Estimated by a model fitted to DFT

We ran surrogate r2SCAN+rVV10 on LiPb(10-11) [R-3m] deposited on NbAs(001) [I4_1md] and found that its interfacial work of separation is 2.74 J/m². When Ti5Te4(110) [I4/m] deposited on TiW(100) [Fd-3m] [bcc (100)] is calculated with surrogate r2SCAN+rVV10, the interfacial work of separation is 1.9 J/m². We ran surrogate r2SCAN+rVV10 on ThTe(110) [Pm-3m] deposited on TaN(10-10) [P-62m] and found that its interfacial work of separation is 3.65 J/m². We ran surrogate r2SCAN+rVV10 on Nb(110) on MoSi2(001) (molybdenum disilicide structure) (remark: this method has passed no lab check, and failed one on pairs that react) and found that its interfacial work of separation is 4.37 J/m².